Rough figures, taken from calculations and perturbed at random

We ran approximate HSE06 on the C-on-O substitution immediately neighbouring a single O vacancy in HfO2 (Pca21) and found that its association energy for C_O(+1) + v_O(+2) → C_O–v_O(+3) is 0.58 eV.
We ran approximate HSE06 on the Mg_Zr-Ti_Zr pair in baddeleyite (ZrO2) and found that its fixed-charge binding energy for Mg_Zr(0) + Ti_Zr(0) → Mg_Zr–Ti_Zr(0) is 0.33 eV.
When the W_Hf substitutional defect and F at a site normally held by O side by side in Hf0.5Zr0.5O2 in hafnia's polar orthorhombic form, with Hf and Zr in alternate (001) planes is calculated with approximate HSE06 (remark: some electrons of F_O–W_Hf(-5) may be the host's own; F_O–W_Hf(-5) may not be converged; some electrons of W_Hf(-6) may be the host's own; W_Hf(-6) may not be converged; the host may rearrange around W_Hf(-6)), the binding energy when E_F lies at the conduction band's bottom is 1.06 eV.
We ran approximate HSE06 on B on C's site next to interstitial F in 4H-SiC (P63mc) (remark: B_C–F_i(+4) may not be converged) and found that its binding energy (positive if they attract) (B_C(+1) + F_i(+1) + 2 h⁺ → B_C–F_i(+4)) is 2.63 eV.